| Compound | Symmetry | Case | Functional | Remark | Result |
|---|---|---|---|---|---|
| amorphous 77.2HfO2–16.9TiO2–5.8Y2O3 (mol%) | - | - | ML-r2SCAN+rVV10 | a learned potential made the glass | volumetric mass density 8.3 g/cm3 |
| Sr3SiP6C2O24 | P-1, No. 2 | neutral V(O) center, O-rich | ML-DFT (r2SCAN) | - | E_form 3.1 eV |